At the ML-r²SCAN level, Fr4KVWO4F8 [Pmm2] shows a G-modulus of 10.7 GPa.
At the ML-r²SCAN level, a neutral Y vacancy in Y3Ag2Al7 [R-3m] (Y-rich) shows an E_f of 3.03 eV.
At the ML-r2SCAN+rVV10 level, In0.68Ta0.26La0.06Ox glass (remark: a learned potential made the glass) shows a mass density (ρ) of 7.29 g/cm³.
At the ML-r²SCAN level, the (010) monoclinic Al8SiO14 surface [Cm] (from the bulk band edges) shows an ionization energy of 7.00 eV.
At the ML-r2SCAN+rVV10 with HSE06 band edges level, TiAl(101) on SiO2(101) (α-cristobalite structure) shows an E_c − E_F at the interface of 3.28 eV.
According to ML-r²SCAN, ZrTi3Si4 [Pm] has a G-modulus of 101 GPa.
According to ML-r2SCAN+rVV10, rhombohedral AlAu7 intermetallic [R-3m] has an estimated energy gap of 0.00 eV.
According to ML-r²SCAN, S0.58Te0.28Ge0.1Si0.04 glass (remark: a learned potential made the glass) has an ε(0) of 11.7.
At the ML-r2SCAN with HSE06's shift level, amorphous Pb26Te64Se10 (remark: a learned potential made the glass; this method failed a lab check) shows an estimated optical gap E_opt from Tauc extrapolation of 0.66 eV.
At the ML-r2SCAN+rVV10 level, La0.65Se0.23Ge0.07Ga0.05 glass (remark: a learned potential made the glass) shows a Young's modulus of 40.9 GPa.
At the ML-r2SCAN with hybrid band edges level, amorphous PTaO5 on Si (remark: a learned potential made the glass; this method failed a lab check) shows a conduction band offset (CBO, the insulator relative to the semiconductor) of 1.21 eV.
At the ML-r²SCAN level, tetragonal Y3Lu3As4P2O24 [P-4m2] shows a hole effective mass m_h* of 8.0 m_0.
At the ML-r²SCAN level, tetragonal V7CrGeAs7O40 [P-42m] (calculated at 300 K) shows a lattice thermal conductivity κ_l in the absence of isotopic disorder of 3.5 W/mK.
According to an ML model of a dielectric-dependent hybrid + spin-orbit coupling, the β-AlxIn1−xGaO3 (x = 0.75)–β-(AlxGa1−x)2O3 (x = 0.75) heterointerface, strained to β-Al0.25Ga1.75O3 (010) (remark: this method failed a lab check) has an E_v(first layer) - E_v(second layer) of 0.16 eV.
At the ML-HSE06 + spin-orbit coupling level, the CdSe–CdS heterointerface, strained to GaAs (110) (remark: this method failed a lab check) shows an E_c(second layer) - E_c(first layer) of 0.07 eV.
At the ML-r²SCAN level, trigonal lanthanum yttrium scandium selenide LaYSc2Se6 [P31m] shows a G-modulus of 22.8 GPa.
According to ML-r2SCAN+rVV10, the (100) surface of Ge14H20MnCuS4O12 [P-1] (from the bulk band edges) has an ionization energy of 4.92 eV.
At the ML-r2SCAN with HSE06 band edges level, Ca on Ag's site in AgCd2GaS4 [Pmn21] (remark: further charges may be stable) shows a (+/0) defect level above the top of the valence band of 2.19 eV.
At the ML-r²SCAN level, cubic potassium cadmium zinc fluoride K2CdZnF6 [Fm-3m] (remark: without LO-TO splitting) shows a top zone-centre optical mode of 522 cm⁻¹.
At the ML-r²SCAN level, monoclinic ZrZn5WAu4O12 [C2/m] (calculated at 300 K) shows a lattice thermal conductivity κ_l in the absence of isotopic disorder of 4.3 W/mK.
According to ML-r²SCAN, the (10-10) hexagonal platinum indium antimonide Pt2InSb surface [P-6m2] has a work function of 4.47 eV.
According to an ML model of a calculation of effective masses (r2SCAN on HSE06's structure, without spin-orbit coupling), SrAlO(BO3) [Cccm] has an average effective mass of holes of 4.3 m_0.
At the ML-r²SCAN level, orthorhombic molybdenum aluminum boride Mo3AlB4 [Pmmm] shows an estimated energy gap of 0.00 eV.
According to ML-r2SCAN+rVV10, Al0.33In0.27Zn0.24Sn0.16Ox glass (remark: a learned potential made the glass) has a mass density (ρ) of 5.44 g/cm³.
At the ML-r²SCAN level, the (01-3) facet of triclinic Bi13Rh2 intermetallic [P-1] shows a work function of 4.05 eV.
According to ML-r2SCAN with HSE06's shift, amorphous As8Ge18Te38Se36 (remark: a learned potential made the glass; this method failed a lab check) has an estimated optical gap E_opt from Tauc extrapolation of 0.98 eV.
At the ML-r2SCAN+rVV10 with HSE06 band edges level, cubic ZnS(110) on top of orthorhombic InS(010) shows an E_v(film) - E_v(substrate) of -0.59 eV.
According to ML-GW (G0W0 from HSE06), cubic silver zinc bromide Ag2ZnBr4 [Fd-3m] has an estimated energy gap of 3.69 eV.
According to ML-r²SCAN, Mg5Zn15Sn8As24 [Pm] (temperature: 300) has a directionally averaged lattice thermal conductivity κ_l at 300 K for a monoisotopic composition (Peierls–Boltzmann equation, r2SCAN) of 5.7 W/mK.
According to ML-r2SCAN+rVV10 with HSE06 band edges, Cu on Mg's site in AgMgGaSe3 [Cm] (in the growth that favours it most) (remark: further charges may be stable) has an E_form (E_F at midgap) of 0.06 eV.
At the ML-r2SCAN+U level, the (121) triclinic C24H38N8O8 surface [P-1] (from the bulk band edges) shows an ionization energy of 5.80 eV.
At the ML-HSE06 + spin-orbit coupling level, Al0.75Ga0.25As0.6875Sb0.3125/Si0.21875Ge0.78125 on GaAs0.6875P0.3125(001) (remark: this method failed a lab check) shows an E_c(second layer) - E_c(first layer) of 0.11 eV.